Surrogate-model predictions

Within estimated r²SCAN+rVV10, KLaS₂ (101̄1)/RbLuO₂ (101̄4) is found to have an ideal work of separation (W_sep) of 0.43 J/m². P63/mmc Pt2B(0001) on Fm-3m NdN(100) was studied in estimated r²SCAN+rVV10 (remark: this method failed a lab check: work of separation), where its ideal work of separation (W_sep) equals 2.31 J/m². SnO₂ (110)/Tl₂PtCl₆ (110) was studied in estimated r²SCAN+rVV10, where its ideal work of separation (W_sep) equals 0.47 J/m². Ni₃Se₂ (011̄2)/PtS (101) was studied in estimated r²SCAN+rVV10 (remark: this method failed a lab check: work of separation), where its ideal work of separation (W_sep) equals 1.16 J/m². RuS₂ (100)/AgAlS₂ (101) was studied in estimated r²SCAN+rVV10, where its ideal work of separation (W_sep) equals 0.67 J/m². Within estimated r²SCAN+rVV10, Hf₂Si (101)/Ru₅Si₃ (010) is found to have an ideal work of separation (W_sep) of 4.48 J/m². Within estimated r²SCAN+rVV10, P63/mmc Cr2AlC(0001) on Pm-3m Cu3Au(111) is found to have an ideal work of separation (W_sep) of 3.86 J/m². Within estimated r²SCAN+rVV10, YbIn (110)/Ga (001) is found to have an ideal work of separation (W_sep) of 1.83 J/m². TaB (111)/Co₂Si (101) was studied in estimated r²SCAN+rVV10, where its ideal work of separation (W_sep) equals 5.42 J/m². Within estimated r²SCAN+rVV10, SiTe₂ (0001)/Zr₂Si (101) is found to have an ideal work of separation (W_sep) of 2.35 J/m². Within estimated r²SCAN+rVV10, Hf(0001) on Pd2Si(0001) (Fe2P structure) (remark: this method has passed no lab check, and failed one on pairs that react) is found to have a separation work of 4 J/m². Ti₂GaN (0001)/MoN (101̄1) was studied in estimated r²SCAN+rVV10, where its ideal work of separation (W_sep) equals 5.16 J/m². NdPt₂ (100)/Sr₂Sn (001) was studied in estimated r²SCAN+rVV10 (remark: this method failed a lab check: work of separation), where its ideal work of separation (W_sep) equals 1.84 J/m². Zr₃Te (101)/Pt₂Si (112) was studied in estimated r²SCAN+rVV10, where its ideal work of separation (W_sep) equals 3.3 J/m². Within estimated r²SCAN+rVV10, Cu (111)/V₂C (110) is found to have an ideal work of separation (W_sep) of 3.78 J/m². Within estimated r²SCAN+rVV10, Fm-3m Cu(100) on F-43m ScPtSb(110) (remark: this method failed a lab check: work of separation) is found to have an ideal work of separation (W_sep) of 2.57 J/m². TiN (001)/Mo-terminated Mo₃Si (001) was studied in estimated r²SCAN+rVV10 (remark: this method has passed no lab check, and failed one on pairs that react), where its separation work equals 2.37 J/m². Within estimated r²SCAN+rVV10, Ir₃Ge₇ (100)/AgCl (100) (remark: this method failed a lab check: work of separation) is found to have an ideal work of separation (W_sep) of 1.01 J/m². Within estimated r²SCAN+rVV10, CrB₄ (001)/GdAlO₃ (110) (remark: this method failed a lab check: work of separation) is found to have an ideal work of separation (W_sep) of 2.1 J/m². La₂O₂S (0001)/tetragonal HfO₂ (101) was studied in estimated r²SCAN+rVV10, where its ideal work of separation (W_sep) equals 1.66 J/m². P63/mmc Ta3AlC2(0001) on I4/mmm Y2BiO2(001) was studied in estimated r²SCAN+rVV10, where its ideal work of separation (W_sep) equals 2.94 J/m². Within estimated r²SCAN+rVV10, tetragonal BaTiO₃ (110)/Bi₂GeO₅ (110) is found to have an ideal work of separation (W_sep) of 1.32 J/m². Within estimated r²SCAN+rVV10, LaGa₂ (101̄2)/AlSb (100) (remark: this method failed a lab check: work of separation) is found to have an ideal work of separation (W_sep) of 1.7 J/m². Within estimated r²SCAN+rVV10, Nb₂B₃ (010)/IrO₂ (110) is found to have an ideal work of separation (W_sep) of 4.86 J/m².